Estimates from a network trained on simulations for possibly hypothetical materials:

ML-r2SCAN meta-GGA gives Mg4Ta3Nb3TeN12 in C2/c (remark: without LO-TO splitting) a highest phonon wavenumber at q = 0 (without LO–TO splitting) of 799 cm-1.